According to ML-HSE06 + spin-orbit coupling, Hg0.1875Cd0.8125Se/Hg0.4375Cd0.5625Se on ZnTe(001) (remark: this method failed a lab check) has a conduction band discontinuity ΔE_c (positive if higher in the second layer) of -0.29 eV.
At the ML-DFT (r2SCAN) level, a (20-1)-oriented surface of AgAu2Ba8 in #12 shows a surface energy per unit area of 0.31 J/m².
At the ML-DFT (r2SCAN) level, Ca2CoV8 in P4/mmm shows a shear modulus of elasticity of 39.1 GPa.
At the ML-r2SCAN+rVV10 level, BiO2(100) with an AlGaN2(100) [wurtzite (11-20)] overlayer (remark: this method failed a lab check) shows an interface separation energy of 1.52 J/m².
According to ML-DFT (r2SCAN), melt-quenched amorphous GeYScON (22.7 at.% Ge, 7.2 at.% Y, 6.1 at.% Sc, 60.7 at.% O and 3.2 at.% N) (remark: a learned potential made the glass) has a predicted electronic band gap taking tail states into account of 3.50 eV.
At the ML-DFT (r2SCAN) level, ZrGa2 on Ge(110) shows an interfacial energy γ of 0.78 J/m².
According to ML-DFT (r2SCAN), O3Sn2Sr in #62 has a high-frequency dielectric constant of 5.21.
According to ML-DFT (r2SCAN), the Y_Si + Si_Y antisite pair in O9Si3Y2 in #176 (charge: 0) has a site-exchange energy for two neighboring atoms of 4.47 eV.
According to ML-r2SCAN+rVV10, a CuAu(101) coating on rutile-type IrO2(101) (remark: this method failed a lab check) has a work of interfacial separation per unit area of 1.87 J/m².
According to ML-DFT (r2SCAN), NbZn3 deposited on 6H-SiC(0001) has an interfacial energy γ of 1.73 J/m².
At the ML-r2SCAN+rVV10 level, melt-quenched amorphous Ni–Ge–Se (29 at.% Ni, 17 at.% Ge and 54 at.% Se) (remark: a learned potential made the glass) shows an energy of formation from the elements of -0.26 eV atom⁻¹.
According to ML-DFT (r2SCAN), Bi3SbTe6 in #164 has a r2SCAN high-frequency relative permittivity of 26.7.